Properties predicted by machine learning for possibly hypothetical materials.

[ML-r2SCAN+rVV10] glassy TeAlTaOx (Te:Al:Ta = 52:34:14) (remark: a learned potential made the glass): volumetric mass density = 5.21 g/cm^3
[ML-r2SCAN+rVV10] glassy BaBAlOx (Ba:B:Al = 60:29:11) (remark: a learned potential made the glass): volumetric mass density = 4.73 g/cm^3